# A fitted model's guesses for real and hypothetical materials (not calculations)

[ML-r2SCAN meta-GGA] LiSc5InCuRu4 [No. 14]: maximum spin moment within an atomic sphere = 0.30 Bohr magnetons
[ML-r2SCAN meta-GGA] MnFeIn2 [No. 165]: maximum spin moment within an atomic sphere = 3.63 Bohr magnetons
[ML-r2SCAN meta-GGA] NaSn3OsF3 [C2]: maximum spin moment within an atomic sphere = 0.45 Bohr magnetons
[ML-r2SCAN meta-GGA] Cu2SiO3 [P1]: maximum spin moment within an atomic sphere = 0.62 Bohr magnetons
[ML-r2SCAN+U] HgCoF3 [No. 12]: maximum spin moment within an atomic sphere = 2.74 Bohr magnetons
[ML-r2SCAN meta-GGA] MgCu3Sb4Pt10 [No. 8]: maximum spin moment within an atomic sphere = 0.35 Bohr magnetons
[ML-r2SCAN meta-GGA] Mo4Cr3Fe [No. 123]: maximum spin moment within an atomic sphere = 2.52 Bohr magnetons
[ML-r2SCAN meta-GGA] NbCoRhSn [No. 216]: maximum spin moment within an atomic sphere = 1.76 Bohr magnetons
[ML-r2SCAN meta-GGA] Ge2FeIr9 [P42/mmc]: maximum spin moment within an atomic sphere = 3.39 Bohr magnetons
[ML-r2SCAN meta-GGA] V4GaAsPAu [Cmce]: maximum spin moment within an atomic sphere = 1.56 Bohr magnetons
[ML-r2SCAN meta-GGA] Sc5Fe4NiGe14 [No. 38]: maximum spin moment within an atomic sphere = 1.76 Bohr magnetons
[ML-r2SCAN meta-GGA] V2CrTa5Ti2 [P4/mbm]: maximum spin moment within an atomic sphere = 1.34 Bohr magnetons
[ML-r2SCAN meta-GGA] Ti2Pd3Cu [Cmmm]: maximum spin moment within an atomic sphere = 0.67 Bohr magnetons
[ML-r2SCAN+U] SrCoF5 [No. 14]: maximum spin moment within an atomic sphere = 3.08 Bohr magnetons
[ML-r2SCAN meta-GGA] MnRh7 [No. 225]: maximum spin moment within an atomic sphere = 3.89 Bohr magnetons
[ML-r2SCAN+U] MoSb(TeO3)4 [No. 14]: maximum spin moment within an atomic sphere = 1.14 Bohr magnetons
[ML-r2SCAN+U] CoSc2O4 [No. 227]: maximum spin moment within an atomic sphere = 2.55 Bohr magnetons
[ML-r2SCAN+U] GdV2O5 [No. 55]: maximum spin moment within an atomic sphere = 6.90 Bohr magnetons
[ML-r2SCAN meta-GGA] Hf5Ni4Pt [No. 123]: maximum spin moment within an atomic sphere = 0.41 Bohr magnetons
[ML-r2SCAN meta-GGA] Hf2Al2FeCu8Ir2Au6 [No. 6]: maximum spin moment within an atomic sphere = 2.98 Bohr magnetons
[ML-r2SCAN meta-GGA] CuNiCoFeO4 [No. 11]: maximum spin moment within an atomic sphere = 3.66 Bohr magnetons
[ML-r2SCAN meta-GGA] Cu2MnTe4 [No. 8]: maximum spin moment within an atomic sphere = 3.85 Bohr magnetons
[ML-r2SCAN meta-GGA] Ba6Sc24ZnRu2 [Immm]: maximum spin moment within an atomic sphere = 0.34 Bohr magnetons
[ML-r2SCAN meta-GGA] Rb3GdAs2 [No. 164]: maximum spin moment within an atomic sphere = 7.06 Bohr magnetons
[ML-r2SCAN meta-GGA] Ti3FeIr2ZnAl2 [No. 38]: maximum spin moment within an atomic sphere = 1.85 Bohr magnetons
[ML-r2SCAN meta-GGA] V5Rh4Ir [P4/mmm]: maximum spin moment within an atomic sphere = 0.78 Bohr magnetons
[ML-r2SCAN meta-GGA] Mn3Al4Fe2Pd27 [No. 123]: maximum spin moment within an atomic sphere = 4.04 Bohr magnetons
[ML-r2SCAN+rVV10] MnWSe4 [No. 10]: maximum spin moment within an atomic sphere = 3.29 Bohr magnetons
[ML-r2SCAN meta-GGA] NiPd5Te [No. 154]: maximum spin moment within an atomic sphere = 1.22 Bohr magnetons
[ML-r2SCAN meta-GGA] Cr2GaFe3Ag2S10 [No. 107]: maximum spin moment within an atomic sphere = 3.32 Bohr magnetons
[ML-r2SCAN meta-GGA] SrIn2Fe5TcAg6 [No. 38]: maximum spin moment within an atomic sphere = 2.99 Bohr magnetons
[ML-r2SCAN meta-GGA] Ca2MnZrS5 [No. 36]: maximum spin moment within an atomic sphere = 4.02 Bohr magnetons